Rough figures, taken from calculations and perturbed at random

Task: estimate the approximate HSE06 result for the hydrogen interstitial adjacent to substitutional aluminum on the hafnium site in ordered Hf0.5Zr0.5O2 (Pc) (ordered mixed crystal).
Answer: E_bind (neutral defects, positive = bound) 4.97 eV

Q: What does approximate HSE06 give for an indium substitutional adjacent to a gold substitutional in diamond cubic Si?
A: The E_bind (Au_Si^{-} + In_Si^{-} → (Au_Si-In_Si)^{2-}, positive = bound) is 0.36 eV.